Surrogate-model predictions

Cl on Se's site next to Ti on W's site in 2H-WSe2 (P63/mmc) was studied in ML-predicted DFT-HSE06 (remark: shallow levels aren't counted), where its (-1/0) defect level below the bottom of the conduction band equals 1.2 eV. A C_Al-Zr_Al pair in w-AlN was studied in ML-predicted DFT-HSE06 (remark: shallow levels aren't counted), where its (0/+1) defect level below the bottom of the conduction band equals 2.32 eV. F on O's site next to interstitial Li in HfO2 (Pca21) was studied in surrogate DFT-HSE06 (remark: shallow levels aren't counted), where its (-2/0) defect level below the bottom of the conduction band equals 0.66 eV. Within estimated DFT-HSE06, a V_O-Fe_i pair in A-type La2O3 (remark: shallow levels aren't counted) is found to have a (+5/+6) defect level below the bottom of the conduction band of 4.79 eV.